Surrogate-model predictions

compound  functional  remark  work of separation [J/m²]
CuAu(101)/TmNiSb(100)  ML-estimated r2SCAN+rVV10  this method failed a lab check: work of separation  2.3
BaSnO3(100)/Sr2Ta2O7(010)  ML-estimated r2SCAN+rVV10  -  1.2